Estimates for ideal, clean interfaces

Q: What does ML-estimated r2SCAN+rVV10 give for In (101)/Fe$_{3}$C (110)?
A: The separation work is 2.08 J m⁻².

Task: estimate the ML-estimated r2SCAN+rVV10 result for Nb (110)/PtGe (011).
Answer: separation work 3.42 J m⁻²

Task: estimate the ML-estimated r2SCAN+rVV10 result for R-3 BaSnF6(10-10) on Pa-3 SrN2O6(100).
Answer: separation work 0.58 J m⁻²

Q: What does ML-estimated r2SCAN+rVV10 give for PdSb$_{2}$ (100)/V$_{5}$Si$_{3}$ (100)?
A: The separation work is 2.84 J m⁻².

Q: What does ML-estimated r2SCAN+rVV10 give for GeO$_{2}$ (101) (rutile type) covered by Cd (0001) (remark: this method failed a lab check: a work of adhesion's change between two substrates)?
A: The ideal work of separation (W$_{sep}$) is 0.8 J m⁻².

Q: What does ML-estimated r2SCAN+rVV10 give for LaSb (100)/Ba$_{3}$P$_{14}$ (010) (remark: this method failed a lab check: work of separation)?
A: The separation work is 0.56 J m⁻².

Task: estimate the ML-estimated r2SCAN+rVV10 result for Ti$_{5}$Al$_{2}$C$_{3}$ (0001)/TiGa$_{3}$ (112).
Answer: separation work 3.76 J m⁻²

Task: estimate the ML-estimated r2SCAN+rVV10 result for WC (10$\bar{1}$0)/Ba$_{2}$MgWO$_{6}$ (100) (remark: this method failed a lab check: work of separation).
Answer: separation work 1.29 J m⁻²

Task: estimate the ML-estimated r2SCAN+rVV10 result for Y$_{2}$C (0001)/Pd$_{2}$Si (0001).
Answer: separation work 3.55 J m⁻²

Q: What does ML-estimated r2SCAN+rVV10 give for Pt (110)/PbO (100) (remark: this method failed a lab check: work of separation)?
A: The separation work is 1.22 J m⁻².

Q: What does ML-estimated r2SCAN+rVV10 give for GeS (100)/InAs (111)A?
A: The separation work is 0.42 J m⁻².

Task: estimate the ML-estimated r2SCAN+rVV10 result for Li-terminated γ-LiAlO2-structured LiAlO$_{2}$ (101) covered by Li (110) (remark: this method failed a lab check: a work of adhesion's change between two substrates).
Answer: ideal work of separation (W$_{sep}$) 0.86 J m⁻²

Q: What does ML-estimated r2SCAN+rVV10 give for P63/mmc GaS(0001) on R-3 CrI3(0001)?
A: The separation work is 0.21 J m⁻².

Task: estimate the ML-estimated r2SCAN+rVV10 result for I4/mmm Th2N2Te(101) on F-43m ZnSe(110).
Answer: separation work 0.61 J m⁻²

Q: What does ML-estimated r2SCAN+rVV10 give for ZrTe (10$\bar{1}$0)/Sr$_{2}$In$_{2}$O$_{5}$ (100) (remark: this method failed a lab check: work of separation)?
A: The separation work is 0.88 J m⁻².

Task: estimate the ML-estimated r2SCAN+rVV10 result for YAg (111)/NiCl$_{2}$ (0001) (remark: this method failed a lab check: work of separation).
Answer: separation work 0.49 J m⁻²